Within ML-r2SCAN+rVV10, Fm-3m HfO2(110)/F-43m InAs(110) (remark: this method failed a lab check) is found to have a W_sep of 0.72 J m⁻². F-43m InSb(110)/Fm-3m PbSe(110) was studied in ML-r2SCAN+rVV10 (remark: this method failed a lab check), where its W_sep equals 0.80 J m⁻². Im-3m Ta(111)/Ia-3 Lu2O3(100) was studied in ML-r2SCAN+rVV10 (remark: this method failed a lab check), where its W_sep equals 2.41 J m⁻². I4/mcm KN3(112) on Fd-3m Si(100) was studied in ML-r2SCAN+rVV10 (remark: this method failed a lab check), where its W_sep equals 0.68 J m⁻². Within ML-r2SCAN+rVV10, P-3m1 Ta2C(0001)/I4/mcm Ba3SiO5(112) (remark: this method failed a lab check) is found to have a W_sep of 0.63 J m⁻². P42/nmc HfO2(001)/Pm-3m LaZn(111) was studied in ML-r2SCAN+rVV10 (remark: this method failed a lab check), where its W_sep equals 1.80 J m⁻². Within ML-r2SCAN+rVV10, Cmc21 BaMgF4(010)/C2/c V2Se9(110) (remark: this method failed a lab check) is found to have a W_sep of 0.24 J m⁻². Pnma BaCl2(001)/Fd-3m Si(110), coincidence cell 2 was studied in ML-r2SCAN+rVV10 (remark: this method failed a lab check), where its W_sep equals 0.48 J m⁻². Fm-3m NaBr(110)/P63/mmc AuSn(10-11) was studied in ML-r2SCAN+rVV10 (remark: this method failed a lab check), where its W_sep equals 0.55 J m⁻². Within ML-r2SCAN+rVV10, Im-3m Nb(100)/Fm-3m Rb2TeCl6(110) (remark: this method failed a lab check) is found to have a W_sep of 1.85 J m⁻². I41md NbAs(001)/Cmc21 Ge2ON2(100) was studied in ML-r2SCAN+rVV10 (remark: this method failed a lab check), where its W_sep equals 4.16 J m⁻². Within ML-r2SCAN+rVV10, Fd-3m ZnCr2O4(100)/Fm-3m SnTe(100) (remark: this method failed a lab check) is found to have a W_sep of 1.15 J m⁻².